Estimates, from a fitted model

# ML-estimated thermal conductivity [W/(m K)]; ML-estimated hardness H [gigapascals]; ML-estimated highest Raman-active frequency [cm⁻¹]
Rb2ErTa4S11: 1.67 3.08 440
Sn0.3Pb0.7S: 0.69 0.70 170
SrClPbBiS3: 0.67 0.97 280
Ti0.55Zr0.45Te2: 3.92 1.37 260
CrSe3Si: 1.96 3.04 560
CsC6OF5: 1.34 1.96 1900
P4Ru5: 9.9 10.5 480
Tl2.2Li0.8VSe4: 0.400 1.08 440
NdRu4Ge12: 3.12 6.8 300
rhombohedral KLaTi2S6 [R-3c, #167]: 0.74 2.42 420
MgSnTe3: 0.76 1.43 240
Mn2CdCu4: 43.4 3.44 260
Sm2TiS5 [Pnma]: 1.33 3.73 380
ordered Si0.5Ge0.5Ag4Se4: 0.213 1.21 400
NdSbSe2O: 1.47 2.11 410
K0.9Ag0.1Zn4P3: 2.23 3.25 330
SbZnS3PbF: 0.69 1.37 420
Dy3Ta0.05Nb0.95O7: 0.98 8.7 860
SrH4SeO6: 1.07 1.48 2500
Ni2Ge3S3: 4.32 4.03 380
La2Cr3Fe2Se2O6: 2.39 5.5 570
Hg0.8Mg0.2Sc2Se4: 1.32 2.14 300
MgAsTe3: 0.99 1.34 280
In3Se4: 3.66 1.73 210